Formula & Space group & Theory & Remark & Result \\
\hline
La4MgTi3Te12 & P-1 & ML-r2SCAN+U and HSE06 & - & static dielectric constant κ 25.2 \\
Ti-Ir-Al compound TiIrAl5 & No. 20 & ML-r²SCAN & - & formation energy per atom -0.57 eV atom⁻¹ \\
hexagonal LiO (10-10)/orthorhombic Pb2OClF (010) junction & - & ML-r2SCAN+rVV10 & this method failed a lab check & work of interfacial separation 0.21 J/m² \\
monolayer WSSe (S side down) on Au(111) & - & ML-r2SCAN+rVV10 & - & work per unit area to rigidly separate the interface 0.59 J/m² \\